{"compound": "YNi3 on Ge(110)", "method": "ML-r²SCAN with HSE06 band edges", "remark": "this method failed a lab check", "n-type Schottky barrier height [eV]": 0.46}
{"compound": "Er2Pt on Si(100), with segregated Pt", "method": "ML-r²SCAN with HSE06 band edges", "remark": "this method failed a lab check; 4f levels left out", "n-type Schottky barrier height [eV]": 0.24}
{"compound": "YPt2 on ZnO(000-1)", "method": "ML-r²SCAN with HSE06 band edges", "remark": "this method failed a lab check", "n-type Schottky barrier height [eV]": -0.06}
{"compound": "TiNiGa on CdS(000-1)", "method": "ML-r²SCAN with HSE06 band edges", "remark": "this method failed a lab check", "n-type Schottky barrier height [eV]": 0.45}
{"compound": "TiP on SiGe(100)", "method": "ML-r²SCAN with HSE06 band edges", "remark": "this method failed a lab check", "n-type Schottky barrier height [eV]": 0.58}
{"compound": "FeCo2Ga on diamond(110)", "method": "ML-r²SCAN with HSE06 band edges", "remark": "this method failed a lab check", "n-type Schottky barrier height [eV]": 4.19}
{"compound": "Ta2Co on InAs(001)", "method": "ML-r²SCAN with HSE06 band edges", "remark": "this method failed a lab check", "n-type Schottky barrier height [eV]": -0.29}
{"compound": "ZrN on Si(111), with segregated Al", "method": "ML-r²SCAN with HSE06 band edges", "remark": "this method failed a lab check", "n-type Schottky barrier height [eV]": 0.53}
{"compound": "TaCr2 on CdS(0001)", "method": "ML-r²SCAN with HSE06 band edges", "remark": "this method failed a lab check", "n-type Schottky barrier height [eV]": -0.13}
{"compound": "TiCu2Al on BAs(001)", "method": "ML-r²SCAN with HSE06 band edges", "remark": "this method failed a lab check", "n-type Schottky barrier height [eV]": 1.11}
{"compound": "AuCu on AlGaN2(000-1)", "method": "ML-r²SCAN with HSE06 band edges", "remark": "this method failed a lab check", "n-type Schottky barrier height [eV]": 3.12}
{"compound": "Ag3In on Si(111)", "method": "ML-r²SCAN with HSE06 band edges", "remark": "this method failed a lab check", "n-type Schottky barrier height [eV]": 0.72}